{"formula": "Cu(001) on Ru-terminated RuSi(111) (caesium chloride structure)", "xc": "ML-r2SCAN+rVV10", "remark": "this method failed a lab check", "work of interfacial separation per unit area [J/m2]": 3.16}
{"formula": "Pt₃Ti₂As₄", "sg": "P6̄m2", "xc": "ML-r2SCAN+rVV10", "predicted energy band gap [eV]": 0.00}
{"formula": "C₈H₁₇Cl₄S₃O₄Sn", "sg": "Ima2", "xc": "ML-r2SCAN+rVV10", "hole effective mass m_h* [m_0]": 10.9}
{"formula": "Nb₄Ge₂C(130) slab", "sg": "Pbam", "xc": "ML-r2SCAN", "E_surf [J/m2]": 2.25}